crystal; space group; system; theory; remark; result
GeO₂; P4₁2₁2; Mg_Ge; an ML model of the study of a defect (r2SCAN, against HSE06's band edges); further charges may be stable; defect formation enthalpy at mid-gap EF under the growth conditions most favourable to the defect 3.5 eV
RbNaAgP; P21/m; Ho on Na's site, in the growth that favours it most; ML-r2SCAN+rVV10 with HSE06 band edges; further charges may be stable; formation energy (EF = Eg/2) 1.6 eV
ZnSiSe; Pmn2₁; P_Si, in the growth that favours it most; ML-r2SCAN+rVV10 with HSE06 band edges; further charges may be stable; formation energy (EF = Eg/2) 1.1 eV
orthorhombic SrHfO₃; Pnma; Cl_O, in the growth that favours it most; ML-r2SCAN with HSE06 band edges; further charges may be stable; formation energy (EF = Eg/2) 0.7 eV
PbS; Cmcm; Iᵢ; an ML model of the study of a defect (r2SCAN+rVV10, against HSE06's band edges); further charges may be stable; defect formation enthalpy at mid-gap EF under the growth conditions most favourable to the defect 2.9 eV
PN₄H₈I; P4/nbm; Br_I, in the growth that favours it most; ML-r2SCAN with HSE06 band edges; further charges may be stable; formation energy (EF = Eg/2) -0.1 eV
Ba₄Zr₃S₁₀; P3̄1m; Al_Zr, in the growth that favours it most; ML-r2SCAN+rVV10 with HSE06 band edges; further charges may be stable; formation energy (EF = Eg/2) 1.1 eV
bytízite (Cu₃SbSe₃); -; Hᵢ, in the growth that favours it most; ML-r2SCAN with HSE06 band edges; further charges may be stable; formation energy (EF = Eg/2) 1.5 eV
Mg2Si2SO5; Fd-3m; Si on Mg's site, in the growth that favours it most; ML-r2SCAN with HSE06 band edges; further charges may be stable; formation energy (EF = Eg/2) 3.6 eV
InSbSe; Cm; F_Se, in the growth that favours it most; ML-r2SCAN+rVV10 with HSE06 band edges; further charges may be stable; formation energy (EF = Eg/2) 1.2 eV
ZrI2; P21/m; Te on I's site, in the growth that favours it most; ML-r2SCAN+rVV10 with HSE06 band edges; further charges may be stable; formation energy (EF = Eg/2) 0.4 eV
HgMo₃Se₆; C2/m; V_Se, in the growth that favours it most; ML-r2SCAN+rVV10 with HSE06 band edges; further charges may be stable; formation energy (EF = Eg/2) 1.9 eV
W₃O₂Se₄; P6̄m2; O_W, in the growth that favours it most; ML-r2SCAN+rVV10 with HSE06 band edges; further charges may be stable; formation energy (EF = Eg/2) 4.4 eV
RuTe₂; Pnnm; P_Te, in the growth that favours it most; ML-r2SCAN with HSE06 band edges; further charges may be stable; formation energy (EF = Eg/2) 0.7 eV
CoP₃; Im3̄; C_P, in the growth that favours it most; ML-r2SCAN with HSE06 band edges; further charges may be stable; formation energy (EF = Eg/2) 2.4 eV
Ga₃AlP₄; I4̄2m; Si_P; an ML model of the study of a defect (r2SCAN, against HSE06's band edges); further charges may be stable; defect formation enthalpy at mid-gap EF under the growth conditions most favourable to the defect 0.8 eV
Zn₃Te₂Se; Cc; Seᵢ, in the growth that favours it most; ML-r2SCAN+rVV10 with HSE06 band edges; further charges may be stable; formation energy (EF = Eg/2) 2.6 eV
BaGa2O4; Pccm; Ga on Ba's site, in the growth that favours it most; ML-r2SCAN with HSE06 band edges; further charges may be stable; formation energy (EF = Eg/2) 1.6 eV
Mg₃Ti₂O₇; Fmm2; V_O, in the growth that favours it most; ML-r2SCAN with HSE06 band edges; further charges may be stable; formation energy (EF = Eg/2) -1.6 eV
Be₂Si₂AsP₃; C2; Hᵢ; an ML model of the study of a defect (r2SCAN, against HSE06's band edges); further charges may be stable; defect formation enthalpy at mid-gap EF under the growth conditions most favourable to the defect 1.9 eV
La₂O₂Te; I4/mmm; F_Te; an ML model of the study of a defect (r2SCAN, against HSE06's band edges, with one trapped carrier's self-interaction removed); further charges may be stable; defect formation enthalpy at mid-gap EF under the growth conditions most favourable to the defect -0.1 eV
ZnSnP₁₄; Pnma; Si_P, in the growth that favours it most; ML-r2SCAN with HSE06 band edges; further charges may be stable; formation energy (EF = Eg/2) 1.1 eV
ErOF; P2₁/c; Hᵢ; an ML model of the study of a defect (r2SCAN, against HSE06's band edges, with one trapped carrier's self-interaction removed); further charges may be stable; defect formation enthalpy at mid-gap EF under the growth conditions most favourable to the defect 1.5 eV
CdZnGe₂P₄; I4̄; Li_Cd, in the growth that favours it most; ML-r2SCAN with HSE06 band edges; further charges may be stable; formation energy (EF = Eg/2) 0.2 eV
CaTe; F4̄3m; F_Te, in the growth that favours it most; ML-r2SCAN+rVV10 with HSE06 band edges; further charges may be stable; formation energy (EF = Eg/2) 1.3 eV
FeGa3; P42/mnm; Al on Ga's site, in the growth that favours it most; ML-r2SCAN with HSE06 band edges; further charges may be stable; formation energy (EF = Eg/2) 0.1 eV
SrLaMgTaO₆; Pc; N_O, in the growth that favours it most; ML-r2SCAN with HSE06 band edges; further charges may be stable; formation energy (EF = Eg/2) 1.3 eV
NaErO₂; C2/c; Zr_Er, in the growth that favours it most; ML-r2SCAN with HSE06 band edges; further charges may be stable; formation energy (EF = Eg/2) -1.1 eV
BiB₁₅Se₁₆; Cm; Se_Bi, in the growth that favours it most; ML-r2SCAN+rVV10 with HSE06 band edges; further charges may be stable; formation energy (EF = Eg/2) 1.1 eV
Ag₂SO₄; Fddd; Li_Ag, in the growth that favours it most; ML-r2SCAN with HSE06 band edges; further charges may be stable; formation energy (EF = Eg/2) 0.3 eV
MgHg₂S₃; Cmc2₁; Li_Mg, in the growth that favours it most; ML-r2SCAN+rVV10 with HSE06 band edges; further charges may be stable; formation energy (EF = Eg/2) 0.3 eV
NaLiZnCdP₂; Cmc2₁; Na_Cd, in the growth that favours it most; ML-r2SCAN with HSE06 band edges; further charges may be stable; formation energy (EF = Eg/2) 0.2 eV